Estimates from a network trained on simulations for possibly hypothetical materials:

With ML-r2SCAN, we obtain for monoclinic Zr2VCo6As2O16 in No. 11 a predicted logarithmic volume derivative of the minimum direct bandgap of 1.26 eV. Calculations on monoclinic Ac2FePdO6 in No. 12 with ML-r²SCAN+U yield a predicted logarithmic volume derivative of the minimum direct bandgap of 1.38 eV. Calculations on tetragonal Ca2SiAg4GeS8 in No. 82 with ML-r²SCAN+rVV10 yield a predicted logarithmic volume derivative of the minimum direct bandgap of -0.40 eV. Calculations on monoclinic C4H10BrNO3 in No. 4 with ML-r²SCAN+rVV10 yield a predicted logarithmic volume derivative of the minimum direct bandgap of -0.32 eV. With ML-r²SCAN+rVV10, we obtain for triclinic Cr(Ac3H6O)2(SAcCl)2 in No. 2 a predicted logarithmic volume derivative of the minimum direct bandgap of 2.42 eV. Calculations on SrTeSn2F8 in Pmmm with ML-r²SCAN+U yield a predicted logarithmic volume derivative of the minimum direct bandgap of -0.45 eV. With ML-r²SCAN+rVV10, we obtain for Ba2S3 in Cm a predicted logarithmic volume derivative of the minimum direct bandgap of 0.54 eV. Calculations on monoclinic Sr2PdZrSe6 in No. 14 with ML-r2SCAN yield a predicted logarithmic volume derivative of the minimum direct bandgap of 1.14 eV. With ML-r2SCAN, we obtain for Sr3La2MoO9 in C2/m a predicted logarithmic volume derivative of the minimum direct bandgap of 1.32 eV. With ML-r2SCAN, we obtain for orthorhombic BaLa2TiN4 in No. 63 a predicted logarithmic volume derivative of the minimum direct bandgap of 1.48 eV. With ML-r2SCAN, we obtain for monoclinic CaP4O11 in No. 14 a predicted logarithmic volume derivative of the minimum direct bandgap of -1.84 eV. With ML-r2SCAN, we obtain for orthorhombic PbCu2SiO4 in No. 23 a predicted logarithmic volume derivative of the minimum direct bandgap of 1.92 eV. Calculations on tetragonal Rb2FeF4 in No. 139 with ML-r²SCAN+U yield a predicted logarithmic volume derivative of the minimum direct bandgap of -2.59 eV. With ML-r²SCAN+rVV10, we obtain for rhombohedral AgAu3Te2 in No. 166 a predicted logarithmic volume derivative of the minimum direct bandgap of 3.54 eV. Calculations on monoclinic Sr7La14Ti7BN29 in No. 9 with ML-r2SCAN yield a predicted logarithmic volume derivative of the minimum direct bandgap of 0.66 eV. With ML-r²SCAN+rVV10, we obtain for Ag2ZnPtO2S2 in Fmm2 a predicted logarithmic volume derivative of the minimum direct bandgap of -0.97 eV. With ML-r2SCAN, we obtain for Li2GeO3 in Cmc21 a predicted logarithmic volume derivative of the minimum direct bandgap of -2.77 eV. Calculations on Ti4P2O9 in P3m1 with ML-r²SCAN+U yield a predicted logarithmic volume derivative of the minimum direct bandgap of 0.20 eV. With ML-r²SCAN+rVV10, we obtain for hexagonal SrCl2 in No. 176 a predicted logarithmic volume derivative of the minimum direct bandgap of 0.21 eV. Calculations on C16H30N4O2Ti2 in P1 with ML-r²SCAN+rVV10 yield a predicted logarithmic volume derivative of the minimum direct bandgap of 0.21 eV. With ML-r2SCAN, we obtain for monoclinic K4Cd2Si3O10 in No. 15 a predicted logarithmic volume derivative of the minimum direct bandgap of -2.93 eV. With ML-r²SCAN+rVV10, we obtain for orthorhombic Sr4SnGe2Te4F8 in No. 29 a predicted logarithmic volume derivative of the minimum direct bandgap of 1.64 eV. With ML-r2SCAN, we obtain for triclinic FrRb2IO7 in No. 1 a predicted logarithmic volume derivative of the minimum direct bandgap of -0.98 eV. With ML-r²SCAN+U, we obtain for K2PtWO2(PO4)2 in P41212 a predicted logarithmic volume derivative of the minimum direct bandgap of 0.04 eV. Calculations on monoclinic Ca2VSe4 in No. 11 with ML-r²SCAN+rVV10 yield a predicted logarithmic volume derivative of the minimum direct bandgap of 0.71 eV. Calculations on NaHgAsS4 in Cm with ML-r²SCAN+rVV10 yield a predicted logarithmic volume derivative of the minimum direct bandgap of 0.67 eV. Calculations on triclinic C12H14Ge4S2 in No. 2 with ML-r²SCAN+rVV10 yield a predicted logarithmic volume derivative of the minimum direct bandgap of 0.66 eV. With ML-r²SCAN+rVV10, we obtain for GaRbSeS in P3m1 a predicted logarithmic volume derivative of the minimum direct bandgap of -2.29 eV. Calculations on trigonal Rb2LiScI6 in No. 164 with ML-r²SCAN+rVV10 yield a predicted logarithmic volume derivative of the minimum direct bandgap of 1.07 eV. With ML-r²SCAN+rVV10, we obtain for hexagonal RbCuSe in No. 194 a predicted logarithmic volume derivative of the minimum direct bandgap of -3.18 eV.